amorphous Si65Y25Al10 oxynitride with 23% N / ML-hybrid DFT (HSE06) (remark: a learned potential made the glass) / predicted band gap (tail states included) 4.71 eV
LaSiTaON glass (17.5 at.% La, 16.7 at.% Si, 3 at.% Ta, 54 at.% O and 8.8 at.% N) / ML-DFT (r2SCAN) (remark: a learned potential made the glass) / predicted band gap (tail states included) 3.59 eV
aluminum silicon yttrium oxide glass (Al₀.₄₄Si₀.₃Y₀.₂₆O₁.₆₅) / ML-DFT (r2SCAN) (remark: a learned potential made the glass) / predicted band gap (tail states included) 4.49 eV
lanthanum silicon scandium oxide glass (La₀.₆₁Si₀.₂₉Sc₀.₁O₁.₆₄₅) / ML-hybrid DFT (HSE06) (remark: a learned potential made the glass) / predicted band gap (tail states included) 5.38 eV
Ge-S-As glass (36 at.% S and 22 at.% As, balance Ge) / ML-hybrid DFT (HSE06) (remark: a learned potential made the glass) / predicted Eg excluding tail states 1.80 eV
silicon yttrium lanthanum oxide glass (Si₀.₅₃Y₀.₂₈La₀.₁₉O₁.₇₆₅) / ML-hybrid DFT (HSE06) (remark: a learned potential made the glass) / predicted band gap (tail states included) 5.76 eV
amorphous Ge96Al4 oxynitride with 16% N / ML-DFT (r2SCAN) (remark: a learned potential made the glass) / predicted band gap (tail states included) 2.87 eV
silicon lanthanum oxide glass (Si₀.₇₇La₀.₂₃O₁.₈₈₅) / ML-hybrid DFT (HSE06) (remark: a learned potential made the glass) / predicted band gap (tail states included) 5.83 eV
silicon aluminum lanthanum oxide glass (Si₀.₄₅Al₀.₃La₀.₂₅O₁.₇₂₅) / ML-hybrid DFT (HSE06) (remark: a learned potential made the glass) / predicted band gap (tail states included) 5.66 eV
Se-Sb-Te-As glass (31 at.% Sb, 12 at.% Te and 6 at.% As, balance Se) / ML-r2SCAN+D3 (remark: a learned potential made the glass) / predicted Eg excluding tail states 1.28 eV
Ge-As-Sb glass (27 at.% As and 8 at.% Sb, balance Ge) / ML-hybrid DFT (HSE06) (remark: a learned potential made the glass) / predicted Eg excluding tail states 1.49 eV
Si-S-Se-Te glass (23 at.% S, 22 at.% Se and 16 at.% Te, balance Si) / ML-hybrid DFT (HSE06) (remark: a learned potential made the glass) / predicted Eg excluding tail states 2.60 eV
SiYTaON glass (18.1 at.% Si, 12.4 at.% Y, 5 at.% Ta, 59.4 at.% O and 5.2 at.% N) / ML-hybrid DFT (HSE06) (remark: a learned potential made the glass) / predicted band gap (tail states included) 4.69 eV
magnesium lanthanum tellurium oxide glass (Mg₀.₄₉La₀.₃₃Te₀.₁₈O₁.₃₄₅) / ML-hybrid DFT (HSE06) (remark: a learned potential made the glass) / predicted band gap (tail states included) 4.28 eV
GeTaON glass (25.4 at.% Ge, 8 at.% Ta, 57.9 at.% O and 8.7 at.% N) / ML-hybrid DFT (HSE06) (remark: a learned potential made the glass) / predicted band gap (tail states included) 3.88 eV
AlSrON glass (34.8 at.% Al, 8.7 at.% Sr, 47.4 at.% O and 9 at.% N) / ML-hybrid DFT (HSE06) (remark: a learned potential made the glass) / predicted band gap (tail states included) 4.02 eV
Ge-S-As-Se glass (40 at.% S, 14 at.% As and 4 at.% Se, balance Ge) / ML-hybrid DFT (HSE06) (remark: a learned potential made the glass) / predicted Eg excluding tail states 1.98 eV
Al-Sc-Si-Sr-O glass (cation ratio Al:Sc:Si:Sr = 41:37:18:4) / ML-DFT (r2SCAN) (remark: a learned potential made the glass) / predicted band gap (tail states included) 4.25 eV
Te-Ge glass (41 at.% Ge, balance Te) / ML-r2SCAN+D3 (remark: a learned potential made the glass) / predicted Eg excluding tail states 0.91 eV
SiScLaON glass (26.8 at.% Si, 6.7 at.% Sc, 3.7 at.% La, 50.3 at.% O and 12.6 at.% N) / ML-DFT (r2SCAN) (remark: a learned potential made the glass) / predicted band gap (tail states included) 3.44 eV
amorphous As20Ge13Si9S58 / ML-r2SCAN+D3 (remark: a learned potential made the glass) / predicted Eg excluding tail states 2.24 eV
magnesium aluminum tantalum oxide glass (Mg₀.₆Al₀.₃₄Ta₀.₀₆O₁.₂₆) / ML-hybrid DFT (HSE06) (remark: a learned potential made the glass) / predicted band gap (tail states included) 4.78 eV
amorphous Se77Y12Mg11 oxynitride with 8% N / ML-DFT (r2SCAN) (remark: a learned potential made the glass) / predicted band gap (tail states included) 2.93 eV
amorphous Te61Ta32Y7 oxynitride with 18% N / ML-DFT (r2SCAN) (remark: a learned potential made the glass) / predicted band gap (tail states included) 2.29 eV